Machine-learning estimates, not calculations

4H-carborundum (P6₃mc), sulfur–silver complex (SC–AgC) by surrogate HSE06 => binding energy (positive if they attract) (Ag_C(0) + S_C(+2) → Ag_C–S_C(+2)) 0.46 eV
HfO2 (Pca21), P on Hf's site next to interstitial Li by ML-HSE06 (remark: shallow levels aren't counted) => transition level above valence band (0/-2) 4.8 eV
Al₂O₃ (aluminium oxide) (C2/m), diffusion of the P_O-V_O complex, θ-phase, q=-1 by surrogate HSE06 => migration barrier 4.45 eV
Si (elemental silicon), tin–scandium complex (SnSi–ScSi) by surrogate HSE06 => binding energy (positive if they attract) (Sc_Si(0) + Sn_Si(0) → Sc_Si–Sn_Si(0)) 0.25 eV